Approximate values from a learned model for real and hypothetical materials (not simulated directly)

At the ML-r²SCAN level, the (111) surface of RhPdGa2 (space group Fm-3m) shows a surface energy of 1.1 J m⁻². At the ML-r2SCAN+rVV10 level, triclinic C21H16FN (space group P-1, no. 2) shows a bulk modulus of 12 GPa.